Surrogate-model predictions

According to estimated HSE06, the Re_Ga-Na_i pair in zinc-blende GaP (F-43m) has a binding energy (positive if they attract) (Re_Ga(+1) + Na_i(+1) → Re_Ga–Na_i(+2)) of -0.19 eV.
According to estimated HSE06, interstitial N next to interstitial Ni in Ge-I has a defect-pair binding energy for N_i(+1) + Ni_i(0) → N_i–Ni_i(+1) of 0.64 eV.
According to surrogate HSE06, As on O's site next to Ta on In's site in bixbyite In2O3 has a binding energy of the +3 complex of -0.32 eV.
According to estimated HSE06, Re on W's site next to a vacancy of W in bulk 2H-WS2 has an energy gain upon Re_W(0) + v_W(-3) → Re_W–v_W(-3) of 1.21 eV.
At the estimated HSE06 level, the Na interstitial and the Si-on-Hf substitution side by side in monoclinic HfO2 (P21/c) shows a binding energy for E_F pinned at the host's own trapped hole's level of 0.29 eV.
According to ML-HSE06, an O_N substitution paired with interstitial Be in hexagonal BN has a binding energy (positive if they attract) (O_N(+1) + Be_i(+2) → O_N–Be_i(+3)) of -3.34 eV.
At the ML-estimated HSE06 level, a single B atom replacing C and the Sn-on-C substitution side by side in 4H-SiC shows a complex binding energy with E_F at the valence band's top of 1.34 eV.
At the surrogate HSE06 level, potassium at an interstitial site next to vanadium at an interstitial site in hafnon (hafnium orthosilicate) shows a binding energy (positive if they attract) (between neutral defects) of 2.06 eV.